Rough figures, taken from calculations and perturbed at random

We ran approximate DFT-HSE06 on O-site N neighboring O-site N in ferroelectric orthorhombic HfO2 and found that its E_bind (positive if bound) for (N(O)–N(O))^+3 formed from N(O)^+1 + N(O)^+2 is 3.51 eV.